compound  symmetry  case  method  remark  formation energy in the 0 charge state with the Fermi level at the valence band maximum [eV]
BaLaAuTeSe<sub>2</sub>  Cmcm, No. 63  N at the Te position, at the defect's most favorable μ limit  ML-r2SCAN+rVV10 with HSE06 band edges  further charges may be stable  3.84
Zn<sub>4</sub>CdS<sub>5</sub>  I-4m2, No. 119  S vacancy defect, at the defect's most favorable μ limit  ML-r2SCAN with HSE06 band edges  further charges may be stable  1.60
Li<sub>4</sub>WO<sub>5</sub>  P-1, No. 2  Ta at the W position, at the defect's most favorable μ limit  ML-r2SCAN with HSE06 band edges  further charges may be stable  1.19
Zn4V2O9  P21  Mn on Zn's site, in the growth that favours it most  ML-r2SCAN with HSE06 band edges  further charges may be stable  0.15
YSbSe<sub>3</sub>  R-3, No. 148  Cr at the Sb position, at the defect's most favorable μ limit  ML-r2SCAN+rVV10 with HSE06 band edges  further charges may be stable  0.45
AgCd<sub>2</sub>AlS<sub>4</sub>  I-42m, No. 121  N at the S position, at the defect's most favorable μ limit  ML-r2SCAN with HSE06 band edges  further charges may be stable  3.60
BaHgSe2  Pmc21  F on Se's site, in the growth that favours it most  ML-r2SCAN+rVV10 with HSE06 band edges  further charges may be stable  1.58
CdZnGe<sub>2</sub>P<sub>4</sub>  I-4, No. 82  Al at the Ge position, at the defect's most favorable μ limit  ML-r2SCAN with HSE06 band edges  further charges may be stable  0.89
MgCd<sub>3</sub>Se<sub>4</sub>  I-42m, No. 121  Gd at the Cd position, at the defect's most favorable μ limit  ML-r2SCAN+rVV10 with HSE06 band edges  further charges may be stable  1.39
BeSnSb<sub>2</sub>  I-42d, No. 122  N at the Sn position, at the defect's most favorable μ limit  ML-r2SCAN with HSE06 band edges  further charges may be stable  3.80
CsTmS2  R-3m  Y on Cs's site, in the growth that favours it most  ML-r2SCAN+rVV10 with HSE06 band edges  further charges may be stable  2.50
Ge2TeSe  R3m  interstitial H, in the growth that favours it most  ML-r2SCAN+rVV10 with HSE06 band edges  further charges may be stable  1.05
B<sub>4</sub>C  Cm, No. 8  Mo at the C position, at the defect's most favorable μ limit  ML-r2SCAN with HSE06 band edges  further charges may be stable  5.14
Ba<sub>2</sub>ZnAs<sub>2</sub>  Ibam, No. 72  Zn-on-As antisite, at the defect's most favorable μ limit  ML-r2SCAN+rVV10 with HSE06 band edges  further charges may be stable  1.83
ZrHfO<sub>4</sub>  P2/c, No. 13  Zr vacancy defect, at the defect's most favorable μ limit  ML-r2SCAN with HSE06 band edges  further charges may be stable  7.00
GeTe  R3m, No. 160  Zn at the Ge position, at the defect's most favorable μ limit  ML-r2SCAN+rVV10 with HSE06 band edges  further charges may be stable  0.28
MgHgSn<sub>2</sub>As<sub>4</sub>  I-4, No. 82  C at the As position, at the defect's most favorable μ limit  ML-r2SCAN+rVV10 with HSE06 band edges  further charges may be stable  3.34
Ag<sub>2</sub>Al<sub>2</sub>SeS<sub>3</sub>  C2, No. 5  Si at the Al position, at the defect's most favorable μ limit  ML-r2SCAN with HSE06 band edges  further charges may be stable  1.79
Na<sub>16</sub>BeSn<sub>3</sub>P<sub>10</sub>  P1, No. 1  Be vacancy defect, at the defect's most favorable μ limit  ML-r2SCAN with HSE06 band edges  further charges may be stable  1.40
CH<sub>3</sub>EuO<sub>7</sub>S  Pm, No. 6  Sc at the Eu position, at the defect's most favorable μ limit  ML-r2SCAN with HSE06 band edges  further charges may be stable  1.22
CdGeAsP  I2<sub>1</sub>2<sub>1</sub>2<sub>1</sub>, No. 24  H interstitial, at the defect's most favorable μ limit  ML-r2SCAN with HSE06 band edges  further charges may be stable  1.78
BiScSe<sub>3</sub>  P2<sub>1</sub>/m, No. 11  Sc-on-Bi antisite, at the defect's most favorable μ limit  ML-r2SCAN+rVV10 with HSE06 band edges  further charges may be stable  0.12
AgZn2AlS4  I-42m  Li on Zn's site, in the growth that favours it most  ML-r2SCAN with HSE06 band edges  further charges may be stable  1.06
AgCuGa<sub>2</sub>O<sub>4</sub>  P-6m2, No. 187  Tm at the Ag position, at the defect's most favorable μ limit  ML-r2SCAN with HSE06 band edges  further charges may be stable  5.70